Surrogate-model predictions

ML-predicted r²SCAN+rVV10 gives Sr2GeSe4(010) deposited on Ga7Te10(01-12) an ideal work of separation (W_sep) of 0.59 J m-2.